Learned estimates of DFT results for real and hypothetical materials:

With ML-r2SCAN and r2SCAN+rVV10, we obtain for K2BaYS2F3 (space group P4/mmm) an electronic dielectric constant of 3.32.
Calculations on the amorphous Ga₀.₆Sc₀.₄O₁.₅/GaN heterojunction with ML-r2SCAN with hybrid band edges (remark: a learned potential made the glass; this method failed a lab check) yield a conduction band discontinuity ΔEc (positive if higher in the insulator) of 1.00 eV.
With ML-r2SCAN+rVV10 with HSE06 band edges, we obtain for Zn(0001) bonded to MgTiO₃(101̄4) (ilmenite structure) an electron Schottky barrier of 0.90 eV.
Calculations on P2Si (space group P-3m1) with ML-DFT (r2SCAN) yield an estimated electronic band gap of 0.00 eV.
With ML-hybrid DFT (HSE06), we obtain for a Cl atom occupying an O lattice site in α-Mg₂GeO₄ (remark: further charges may be stable) a donor level (+1/0) above Ev of 4.46 eV.
With ML-DFT (r2SCAN), we obtain for Cu6 In1 P1 (space group P6̄m2, no. 187) a Drude plasma frequency of 5.70 eV.
Calculations on the amorphous Ga₀.₈Tb₀.₂O₁.₀₉N₀.₂₇/Ge heterojunction with ML-r2SCAN with hybrid band edges (remark: a learned potential made the glass; this method failed a lab check; 4f levels left out) yield a conduction band discontinuity ΔEc (positive if higher in the insulator) of 0.81 eV.
With ML-DFT (r2SCAN), we obtain for As1 Ge1 K1 (space group P6₃mc, no. 186) an average linear thermal expansion coefficient at 300 K of 15.4 10⁻⁶/K.
Calculations on Cu1 Hf1 In1 S4 (space group Imma, no. 74) with ML-DFT (r2SCAN) yield a formation enthalpy of -1.13 eV/atom.
With ML-DFT-LDA, we obtain for Ni1 Sc2 Sn1 (space group P2₁/m, no. 11) a bulk modulus B of 96 GPa.
Calculations on the amorphous HfO₂–HfMo interface, with 2 O/nm² at the interface with ML-DFT (r2SCAN) (remark: a learned potential made the glass) yield an unrelaxed work of separation of 3.65 J/m2.
With ML-DFT (r2SCAN), we obtain for the amorphous SiO₂–InMg interface (remark: a learned potential made the glass) an unrelaxed work of separation of 0.68 J/m2.
Calculations on Sr-doped Ni at 800 K with ML-DFT (r2SCAN) yield a ΔG_seg (bulk → GB) of -2.17 eV.
With ML-DFT (r2SCAN), we obtain for the Au1 Li4 Na1 O4(001) surface (space group C2/m, no. 12) (from the bulk band edges) a VBM depth below vacuum of 3.27 eV.
With ML-DFT (r2SCAN), we obtain for Hg and Sn on each other's sites in EuHgSn (space group P63mc) (charge: 0) a defect formation energy E_form of a closely spaced antisite pair of 0.53 eV.
With ML-r2SCAN with HSE06 band edges, we obtain for Sb on Sn's site in BeSnAs2 (space group I-42d) (remark: further charges may be stable) an acceptor level (0/-1) above Ev of 1.25 eV.
Calculations on a Hg vacancy in As4 Hg1 In4 S1 (space group R3m, no. 160) with ML-r2SCAN+rVV10 with HSE06 band edges (remark: further charges may be stable) yield an acceptor level (0/-1) above Ev of 0.05 eV.
With ML-DFT (r2SCAN), we obtain for Cd4 Cu6 S17 Si3 Zn4 (space group P1̄, no. 2) an effective hole mass of 1.80 m0.
With ML-HSE06+SOC, we obtain for the In₀.₀₆₂₅Ga₀.₉₃₇₅As₀.₆₈₇₅Sb₀.₃₁₂₅–In₀.₀₆₂₅Al₀.₆₂₅Ga₀.₃₁₂₅As₀.₉₃₇₅Sb₀.₀₆₂₅ heterointerface, strained to InP (001) (remark: this method failed a lab check) a valence band discontinuity ΔEv (positive if higher in the first layer) of 0.45 eV.
Calculations on Ga–Nb–Sb glass (74 at.% Ga, 5 at.% Nb and 21 at.% Sb) with ML-r2SCAN+rVV10 (remark: a learned potential made the glass) yield a mass density (ρ) of 6.02 g cm⁻³.
Calculations on fcc Pt(111)/trigonal Sm₂O₂S(0001) with ML-r2SCAN+rVV10 with HSE06 band edges (remark: this method failed a lab check; 4f levels left out) yield an electron Schottky barrier of 2.27 eV.
With ML-r2SCAN+rVV10, we obtain for amorphous Si90Ni10 oxynitride with 67% N (remark: a learned potential made the glass) an energy of formation from the elements of -1.55 eV/atom.
With ML-DFT (r2SCAN), we obtain for the Rb2 S4 Se1 Zn2 Zr1(111) surface (space group Cmcm, no. 63) a VBM depth below vacuum of 4.56 eV.
With an ML model of a dielectric-dependent hybrid+SOC, we obtain for the PbTi₀.₂₅Hf₀.₇₅O₃–PbTi₀.₇₅Sn₀.₂₅O₃ heterointerface, strained to Ba₀.₅Sr₀.₅TiO₃ (001) (remark: this method failed a lab check) a conduction band discontinuity ΔEc (positive if higher in the second layer) of -0.52 eV.